These calculated values have been blurred a little, so none is exact

compound	symmetry	case	theory	remark	result
wurtzite GaN	-	Mn on Ga's site next to a vacancy of N	approximate HSE06	-	+1/0 charge-state transition energy above the VBM 0.91 eV
Hf0.5Zr0.5O2 in hafnia's polar orthorhombic form, with Hf and Zr in alternate (001) planes	-	N at an O site paired with a missing O atom	approximate HSE06	the host may rearrange around N_O–v_O(+7); N_O–v_O(+7) may not be converged; N_O–v_O(+5) may not be converged; a level of N_O–v_O may be missing	ε(+7/+5) measured down from the conduction band edge 4.26 eV
CaF2	Fm-3m	one H atom in an interstitial position paired with Na substituting for Ca at nearest-neighbour distance	approximate HSE06	-	binding energy evaluated at the conduction band's bottom -0.13 eV
zircon, ZrSiO4	-	V_Si defect with P substituting for Si as its nearest neighbour	approximate HSE06	P_Si–v_Si can rearrange into a lower defect; the host may rearrange around v_Si(-1); v_Si can rearrange into a lower defect	energy released by the reaction P_Si(+1) + v_Si(-1) → P_Si–v_Si(0) 0.29 eV